Properties predicted by machine learning for real and hypothetical materials (not simulated directly):

Crystal, Functional, Predicted second layer's gap [eV]
"InGaAs (In fraction 0.3125)–AlGaSb (Al fraction 0.875) heterointerface, strained to AlAs₀.₃₇₅Sb₀.₆₂₅ (001)", ML-HSE06 + SOC, 1.19
"AlGaN (Al fraction 0.25)–In₀.₁₂₅Al₀.₅₆₂₅Ga₀.₃₁₂₅N heterointerface, strained to Al₀.₁₈₇₅Ga₀.₈₁₂₅N (0001)", ML-HSE06 + SOC, 3.75
"In₀.₆₂₅Al₀.₃₇₅As₀.₆₂₅Sb₀.₃₇₅–Al₀.₃₇₅Ga₀.₆₂₅As₀.₄₃₇₅Sb₀.₅₆₂₅ heterointerface, strained to InP₀.₃₇₅Sb₀.₆₂₅ (001)", ML-HSE06 + SOC, 0.429
"GaPSb (Sb fraction 0.8125)–Hg₀.₆₈₇₅Zn₀.₃₁₂₅S₀.₈₇₅Te₀.₁₂₅ heterointerface, strained to GaSb (001)", ML-HSE06 + SOC, 0.460
In0.25Ga0.75As0.6875Sb0.3125/In0.0625Al0.3125Ga0.625As0.5P0.5 on InAs(001), ML-HSE06 + SOC, 0.65
"Hg₀.₁₂₅Cd₀.₈₇₅S₀.₈₇₅Se₀.₁₂₅–InGaP (In fraction 0.875) heterointerface, strained to InP (001)", ML-HSE06 + SOC, 1.37
"InGaAs (In fraction 0.6875)–In₀.₇₅Al₀.₂₅As₀.₅P₀.₅ heterointerface, strained to GaAs₀.₉₃₇₅Sb₀.₀₆₂₅ (001)", ML-HSE06 + SOC, 1.43
"AlSb–In₀.₃₁₂₅Al₀.₆₈₇₅As₀.₅Sb₀.₅ heterointerface, strained to InP (001)", ML-HSE06 + SOC, 1.41
"InAlAs (In fraction 0.9375)–In₀.₅Al₀.₅As₀.₆₈₇₅Sb₀.₃₁₂₅ heterointerface, strained to Zn₀.₆₂₅Cd₀.₃₇₅Se (001)", ML-HSE06 + SOC, 1.08
In0.3125Al0.6875As0.25Sb0.75/In0.75Al0.25As0.0625Sb0.9375 on InAs0.8125Sb0.1875(001), ML-HSE06 + SOC, 0.545
"In₀.₄₃₇₅Ga₀.₅₆₂₅As₀.₂₅P₀.₇₅–SiGe (Ge fraction 0.96875) heterointerface, strained to GaAs (001)", ML-HSE06 + SOC, 0.72
"GaSb–ZnSTe (Te fraction 0.8125) heterointerface, strained to InAs₀.₆₈₇₅Sb₀.₃₁₂₅ (001)", ML-HSE06 + SOC, 1.26
"GeSn (Sn fraction 0.0625)–AlGaAs (Al fraction 0.5) heterointerface, strained to Si₀.₃₇₅Ge₀.₆₂₅ (001)", ML-HSE06 + SOC, 1.82
"ZnS–GaAs₀.₈₁₂₅P₀.₁₂₅Sb₀.₀₆₂₅ heterointerface, strained to GaAs (001)", ML-HSE06 + SOC, 1.29
"InAsSb (Sb fraction 0.0625)–InAlAs (In fraction 0.3125) heterointerface, strained to In₀.₆₂₅Al₀.₃₇₅As (001)", ML-HSE06 + SOC, 1.61
"Zn₀.₃₇₅Cd₀.₆₂₅S₀.₀₆₂₅Se₀.₉₃₇₅–Zn₀.₅₆₂₅Cd₀.₄₃₇₅S₀.₃₁₂₅Se₀.₆₈₇₅ heterointerface, strained to GaSb (110)", ML-HSE06 + SOC, 1.24
"InAlAs (In fraction 0.3125)–GaN heterointerface, strained to GaSb (001)", ML-HSE06 + SOC, 0.84
"AlGaN (Al fraction 0.5625)–In₀.₃₁₂₅Al₀.₃₁₂₅Ga₀.₃₇₅N heterointerface, strained to GaN (0001)", ML-HSE06 + SOC, 2.61
In0.0625Ga0.9375As0.8125Sb0.1875/In0.125Al0.8125Ga0.0625As0.5Sb0.5 on In0.125Al0.875As(001), ML-HSE06 + SOC, 1.19
"In₀.₈₁₂₅Ga₀.₁₈₇₅As₀.₈₁₂₅Sb₀.₁₈₇₅–Hg₀.₄₃₇₅Cd₀.₄₃₇₅Mg₀.₁₂₅S₀.₆₈₇₅Se₀.₁₂₅Te₀.₁₈₇₅ heterointerface, strained to InAs₀.₈₁₂₅P₀.₁₈₇₅ (001)", ML-HSE06 + SOC, 0.97
"GaAsSb (Sb fraction 0.5)–GaAsP (P fraction 0.0625) heterointerface, strained to InP (001)", ML-HSE06 + SOC, 0.67
"InAlN (In fraction 0.375)–AlGaN (Al fraction 0.375) heterointerface, strained to Cd₀.₁₈₇₅Zn₀.₈₁₂₅O (101̄0)", ML-HSE06 + SOC, 3.04
Ga0.875Al0.125As0.1875P0.8125/AlAs0.875Sb0.125 on GaAs(001), ML-HSE06 + SOC, 1.62
"HgCdSe (Hg fraction 0.5625)–GaAsSb (Sb fraction 0.5) heterointerface, strained to GaSb (001)", ML-HSE06 + SOC, 0.351